Estimates, from a fitted model

For each compound: ML-estimated volume per atom [Å³/atom]; ML-estimated melting point T_m [kelvin]; ML-estimated heat conductivity [W m⁻¹ K⁻¹]; ML-estimated Debye temperature [kelvin]; ML-estimated modulus of compression [GPa]
N2 Si2 W3 11.97 2087 23.9 468 278
Cu1 H2 O12 P4 11.59 852 3.62 400 34.1
Na2Be2Ti6S15 19.44 1245 1.28 348 48.9
Rb2BiCl5 31.5 805 0.399 153 13.9
CuNi2O8P2 10.67 1427 4.00 500 93
Bi2 Eu1 O4 17.66 1284 1.56 210 40.9
Li2 Mg1 O8 S2 [C2/c, monoclinic] 11.59 1014 2.08 499 51
S2 Se2 Sn2 Zr1 25.3 1092 0.95 206 33.4
Na2 Ni2 O12 Te3 11.78 1321 3.93 413 93
Ga1 H1 Na1 O5 P1 [P1̄, triclinic] 10.19 1113 2.81 524 76
Yb0.71PdPt0.29 17.81 1673 17.0 205 134
Au1 Br4 H4 K1 O2 20.1 439 0.72 142 12.9
BaZrSi2O7 13.98 2011 2.32 474 107
Gd1 O5 Ti2 11.89 2036 2.17 509 152
As1 F6 O2 14.48 246 1.54 188 9.6
Y₅Si₂.₄Ge₀.₆ 24.3 2118 1.73 353 75
In1 Ni1 O2 12.17 1820 25.3 369 159
C1 Pr1 Ru1 17.15 1878 12.0 286 127
B5 H7 O13 Sr2 [P2₁/c, monoclinic] 9.19 910 2.02 489 59
SrMnSm4O8 14.56 2111 1.68 385 133
Bi1 Br6 K2 Na1 34.5 786 0.385 144 15.4
K2 O20 P4 W3 14.01 1281 2.90 374 47.9
H1 O9 Sr1 V3 12.98 1039 1.59 372 53
RbFeS3 25.2 946 2.23 209 21.8
C4 F16 N8 Pd8 Sn5 15.95 730 1.89 202 27.9
BiH7Ba4SBr2O2 20.4 972 1.07 187 26.5
FeAs2S4N4F24 15.20 311 0.98 184 11.0
Cs2 F7 Ta1 19.37 712 0.90 155 16.4
Ba1 Ca1 Hf2 N4 15.73 2197 3.68 354 121
In2 Na1 26.5 678 27.3 183 31.4
KC₄O₃N₂H₄I [P2₁/c, monoclinic] 13.86 543 1.48 215 10.7
Mo15 S19 Tl2 [R3̄c, rhombohedral] 19.13 1414 2.06 241 61